single-layer antimonene in contact with Re (0001) / ML-r2SCAN+rVV10 / unrelaxed W<sub>sep</sub> 1.57 J/m²
single-layer MoSi<sub>2</sub>N<sub>4</sub> in contact with NiSi<sub>2</sub> (111) / ML-r2SCAN+rVV10 / unrelaxed W<sub>sep</sub> 0.31 J/m²
single-layer PtSe<sub>2</sub> in contact with TaC (100) / ML-r2SCAN+rVV10 / unrelaxed W<sub>sep</sub> 1.10 J/m²
single-layer MoSe<sub>2</sub> in contact with MoSi<sub>2</sub> (110) / ML-r2SCAN+rVV10 / unrelaxed W<sub>sep</sub> 0.78 J/m²
single-layer MoTe<sub>2</sub> in contact with Ta<sub>2</sub>Se / ML-r2SCAN+rVV10 / unrelaxed W<sub>sep</sub> 0.34 J/m²
monolayer WSe2 on Cu(110) / ML-r2SCAN+rVV10 / unrelaxed W<sub>sep</sub> 0.89 J/m²
single-layer TiS<sub>3</sub> in contact with Pd (111) / ML-r2SCAN+rVV10 / unrelaxed W<sub>sep</sub> 1.71 J/m²
single-layer Sb<sub>2</sub>Te<sub>3</sub> in contact with As (0001) / ML-r2SCAN+rVV10 / unrelaxed W<sub>sep</sub> 0.29 J/m²
single-layer α-In<sub>2</sub>Se<sub>3</sub> (octahedral In down) in contact with Ru (10-11) / ML-r2SCAN+rVV10 / unrelaxed W<sub>sep</sub> 3.69 J/m²
single-layer PtTe<sub>2</sub> in contact with Y (0001) / ML-r2SCAN+rVV10 / unrelaxed W<sub>sep</sub> 2.14 J/m²
monolayer MoSi2N4 on NbC(100) / ML-r2SCAN+rVV10 / unrelaxed W<sub>sep</sub> 0.46 J/m²
monolayer InSe on Ru(0001) / ML-r2SCAN+rVV10 / unrelaxed W<sub>sep</sub> 1.46 J/m²
single-layer MoSi<sub>2</sub>N<sub>4</sub> in contact with Cu (111) / ML-r2SCAN+rVV10 / unrelaxed W<sub>sep</sub> 0.44 J/m²
single-layer MoSSe (Se side down) in contact with ZrSiS / ML-r2SCAN+rVV10 / unrelaxed W<sub>sep</sub> 0.30 J/m²
single-layer MoSe<sub>2</sub> in contact with Hf (0001) / ML-r2SCAN+rVV10 / unrelaxed W<sub>sep</sub> 2.11 J/m²
monolayer MoSSe (Se side down) on Au(100) / ML-r2SCAN+rVV10 / unrelaxed W<sub>sep</sub> 0.73 J/m²
monolayer PtSe2 on Pd(111) / ML-r2SCAN+rVV10 / unrelaxed W<sub>sep</sub> 1.69 J/m²
monolayer PdSe2 on NiSi2(111) / ML-r2SCAN+rVV10 / unrelaxed W<sub>sep</sub> 1.84 J/m²
single-layer MoS<sub>2</sub> in contact with NiTe<sub>2</sub> / ML-r2SCAN+rVV10 / unrelaxed W<sub>sep</sub> 0.30 J/m²
single-layer BiOBr in contact with graphite / ML-r2SCAN+rVV10 / unrelaxed W<sub>sep</sub> 0.26 J/m²
single-layer GaTe in contact with Ti<sub>3</sub>C<sub>2</sub>Cl<sub>2</sub> / ML-r2SCAN+rVV10 / unrelaxed W<sub>sep</sub> 0.21 J/m²
monolayer SnS on Ga(010) / ML-r2SCAN+rVV10 / unrelaxed W<sub>sep</sub> 0.96 J/m²
single-layer MoTe<sub>2</sub> in contact with Ti<sub>3</sub>C<sub>2</sub>Cl<sub>2</sub> / ML-r2SCAN+rVV10 / unrelaxed W<sub>sep</sub> 0.26 J/m²
monolayer BiOI on graphite / ML-r2SCAN+rVV10 / unrelaxed W<sub>sep</sub> 0.26 J/m²
single-layer WSi<sub>2</sub>N<sub>4</sub> in contact with IrO<sub>2</sub> (110) / ML-r2SCAN+rVV10 / unrelaxed W<sub>sep</sub> 0.55 J/m²
monolayer BiOBr on Cu3Au(111) / ML-r2SCAN+rVV10 / unrelaxed W<sub>sep</sub> 0.41 J/m²
single-layer PbI<sub>2</sub> in contact with Ag (100) / ML-r2SCAN+rVV10 / unrelaxed W<sub>sep</sub> 0.40 J/m²
monolayer GeS on Zn(10-10) / ML-r2SCAN+rVV10 / unrelaxed W<sub>sep</sub> 0.52 J/m²
single-layer GeSe in contact with As (0001) / ML-r2SCAN+rVV10 / unrelaxed W<sub>sep</sub> 0.36 J/m²
monolayer WS2 on Mo(110) / ML-r2SCAN+rVV10 / unrelaxed W<sub>sep</sub> 1.61 J/m²
single-layer phosphorene in contact with AuAl<sub>2</sub> (111) / ML-r2SCAN+rVV10 / unrelaxed W<sub>sep</sub> 1.03 J/m²
single-layer WSi<sub>2</sub>N<sub>4</sub> in contact with Ru (0001) / ML-r2SCAN+rVV10 / unrelaxed W<sub>sep</sub> 0.50 J/m²